Estimated by a model fitted to DFT

Q: What does ML-predicted HSE06 give for a complex of substitutional Br on the Se site and substitutional B on the W site at nearest-neighbour separation in 2H-WSe2 (P63/mmc) (remark: shallow levels aren't counted)?
A: The transition level above valence band (-1/-2) is 0.77 eV.

Q: What does ML-estimated r2SCAN give for S on interstitial sites in charge state 0 in Al2O3 (corundum)?
A: The migration barrier is 1.5 eV.

Task: estimate the estimated HSE06 result for the 1NN complex of C at a site normally held by Ga with Ca substituting for Ga in monoclinic Ga2O3.
Answer: neutral complex dissociation energy 4.43 eV

Task: estimate the ML-predicted HSE06 result for Se in place of one N atom beside Be substituting for Ga in wurtzite GaN.
Answer: binding energy at E_F = the conduction band's bottom 1.24 eV

Task: estimate the ML-HSE06 result for a complex of S occupying one O site and substitutional P on the Si site at nearest-neighbour separation in alpha-quartz SiO2 (P3221) (remark: shallow levels aren't counted).
Answer: +1/-1 thermodynamic level (from VBM) 5.55 eV

Q: What does ML-HSE06 give for one B atom in place of a host Sn atom immediately neighbouring the F_O substitutional defect in litharge-type SnO (remark: shallow levels aren't counted)?
A: The +2/0 ionization level above the VBM is 0.22 eV.

Task: estimate the ML-predicted HSE06 result for the 1NN complex of Cl on the P sublattice with the Ga vacancy in cubic GaP.
Answer: binding energy with pair and constituents neutral 4.32 eV

Task: estimate the estimated HSE06 result for Na on Si's site next to interstitial Be in beta-Si3N4.
Answer: binding energy (positive if they attract) (Na_Si(-1) + Be_i(+2) → Na_Si–Be_i(+1)) 2.83 eV

Q: What does ML-predicted HSE06 give for the Mn_i-Na_i pair in diamond cubic Si (remark: shallow levels aren't counted)?
A: The distance of the +1/0 level below the conduction band is 0.08 eV.

Q: What does ML-HSE06 give for the Bi_Ge-N_i pair in germanium?
A: The stabilization energy of the pair in Bi_Ge(+1) + N_i(-1) → Bi_Ge–N_i(0) is 0.75 eV.

Task: estimate the ML-estimated HSE06 result for the 1NN complex of Mo occupying one Zr site with a vacancy on the O sublattice in m-ZrO2 (remark: shallow levels aren't counted).
Answer: -1/-2 level relative to the VBM 4.78 eV

Task: estimate the estimated HSE06 result for Mg on Si's site next to Sc on Si's site in sinoite (Si2N2O) (remark: shallow levels aren't counted).
Answer: -2/-3 charge-state transition energy above the VBM 3.22 eV

Q: What does surrogate HSE06 give for Mo substituting for Hf adjacent to the K interstitial in o-HfO2 (Pca21) (remark: shallow levels aren't counted)?
A: The ε(+2/+1) above the valence band maximum is 3.06 eV.

Q: What does ML-predicted HSE06 give for Na on Al's site next to interstitial Ni in 2H-AlN?
A: The complex binding energy with E_F at the valence band's top is 0.78 eV.

Task: estimate the ML-predicted HSE06 result for vacancy-assisted W on In sites (with V_In), q = -3 in In2O3 (Ia-3) (bixbyite).
Answer: hopping barrier for long-range diffusion 2.9 eV

Task: estimate the ML-estimated HSE06 result for the Si-on-As substitution next to the K-on-B substitution in zinc-blende BAs (remark: shallow levels aren't counted).
Answer: transition level above valence band (-1/-2) 1.61 eV